These calculated values have been blurred a little, so none is exact

approximate HSE06 run on α-quartz SiO2 (space group P3221), C-for-O substitution neighboring Na at an interstitial site (C(O)–Na(i)) finished: complex binding energy for neutral pair from neutral constituents (isolated defects minus complex) = 4.16 eV
approximate HSE06 run on o-HfO2 (space group Pca21), Sr-for-Hf substitution neighboring an O vacancy (Sr(Hf)–V(O)) finished: complex binding energy for Sr(Hf)′′ + V(O)′′ ⇌ (Sr(Hf)–V(O))′′′′ (isolated defects minus complex) = -0.29 eV
approximate HSE06 run on α-Al2O3, Al vacancy neighboring H at an interstitial site (V(Al)–H(i)) (remark: the host may rearrange around v_Al–H_i(+1); v_Al can rearrange into a lower defect) finished: complex binding energy for V(Al)^{×} + H(i)^{•} ⇌ (V(Al)–H(i))^{•} (isolated defects minus complex) = 1.98 eV
approximate HSE06 run on wurtzite AlN (space group P63mc), O on N's site next to S on N's site finished: complex binding energy for O(N)^{•} + S(N)^{•} ⇌ (O(N)–S(N))^{••} (isolated defects minus complex) = -0.15 eV
approximate HSE06 run on molybdenite (MoS2) (space group P63/mmc), P-for-S substitution neighboring a Ti-for-Mo substitution (P(S)–Ti(Mo)) finished: complex binding energy for P(S)′ + Ti(Mo)^{×} ⇌ (P(S)–Ti(Mo))′ (isolated defects minus complex) = -0.45 eV
approximate HSE06 run on 3C-SiC (space group F-43m), P on Si's site next to a vacancy of Si (remark: P_Si–v_Si can rearrange into a lower defect; v_Si can rearrange into a lower defect) finished: complex binding energy for P(Si)^{•} + V(Si)′ ⇌ (P(Si)–V(Si))^{×} (isolated defects minus complex) = 0.67 eV
approximate HSE06 run on HfZrO4 (space group Pc), N on O's site next to N on O's site, an ordered alloy finished: complex binding energy for neutral pair from neutral constituents (isolated defects minus complex) = 1.29 eV
approximate HSE06 run on diamond cubic Si, substitutional Bi atom neighboring F at an interstitial site (Bi(Si)–F(i)) finished: complex binding energy for Bi(Si)^{•} + F(i)^{•} ⇌ (Bi(Si)–F(i))^{••} (isolated defects minus complex) = -0.14 eV
approximate HSE06 run on beta-Ga2O3, Li-for-Ga substitution neighboring a S-for-O substitution (Li(Ga)–S(O)) (remark: Li_Ga–S_O(+4) has rearranged away from the named sites; S_O(+4) may not be converged; the host may rearrange around S_O(+4)) finished: complex binding energy for Li(Ga)^{×} + S(O)^{••••} ⇌ (Li(Ga)–S(O))^{••••} (isolated defects minus complex) = 6.84 eV
approximate HSE06 run on ZnGaInO4 (space group P2/m), Si-for-Ga substitution neighboring F at an interstitial site (Si(Ga)–F(i)), atomically ordered alloy (remark: Si_Ga–F_i(0) can rearrange into a lower defect; Si_Ga–F_i can rearrange into a lower defect; F_i can rearrange into a lower defect) finished: complex binding energy for Fermi level in the middle of the gap (isolated defects minus complex) = 0.62 eV